Output of a DFT surrogate for materials that may not exist.

ML-r2SCAN+U run on MnOF₃ (#15) finished: hole effective mass m_h* = 13.0 m0
ML-r2SCAN+rVV10 with HSE06 band edges run on Mo(110) in contact with molybdite-structured MoO₃(100) finished: n-type SBH = 0.34 eV
ML-HSE06 + SOC run on Ge/GaAs0.875Sb0.125 on In0.3125Ga0.6875As0.9375P0.0625(001) (remark: this method failed a lab check) finished: conduction band offset (second layer relative to the first layer) = 0.03 eV
ML-DFT-r2SCAN run on melt-quenched amorphous Fe₀.₆₃Hf₀.₂Si₀.₀₉P₀.₀₈ (remark: a learned potential made the glass) finished: mass density (ρ) = 9.23 g/cc